Approximate values from a learned model.

[ML-r2SCAN with HSE06's shift] amorphous AlTeSe (atomic ratio Al:Te:Se = 26:35:39) (remark: a learned potential made the glass; this method failed a lab check): predicted Tauc gap = 1.0 eV
[ML-r2SCAN] amorphous Si30.5Al7.5Sc3.8O19.2N39 (remark: a learned potential made the glass): static dielectric constant = 9
[ML-HSE06 + SOC] InxAl1−xP (x = 0.0625)–In0.1875Al0.625Ga0.1875P heterointerface (substrate: Al0.5625Ga0.4375As(110)) (remark: this method failed a lab check): valence band offset of In0.0625Al0.9375P with respect to In0.1875Al0.625Ga0.1875P = -0.1 eV
[ML-r2SCAN+rVV10] triclinic C18H14BrN (P1, no. 1): electron band mass = 6 m_0